Properties predicted by machine learning for known or invented materials

ML-r²SCANh run on LiHoS2 (space group Imm2) finished: ion-clamped dielectric constant = 5.13
ML-r2SCAN run on Na2Ca2Si5O13 (space group P-1) finished: electronic dielectric permittivity εel (r2SCAN meta-GGA) = 2.52
ML-r2SCAN run on CaCdH4O4 (space group Cm) finished: electronic dielectric permittivity εel (r2SCAN meta-GGA) = 2.85
ML-r2SCAN run on Bi6SO12 (space group R-3) finished: ion-clamped dielectric constant = 5.42
ML-HSE06, on the structure from r²SCAN run on Gd2CaHfO6 (space group P21/c) finished: ion-clamped dielectric constant = 3.92
ML-PBE0 run on YScO3 (space group Pnma) finished: ion-clamped dielectric constant = 4.03
ML-r²SCAN and r²SCAN+rVV10 run on O5H12CuIP2S (space group P-1) finished: ion-clamped dielectric constant = 2.90
ML-HSE06 run on BeSi4S9 (space group P42/mnm) finished: ion-clamped dielectric constant = 4.14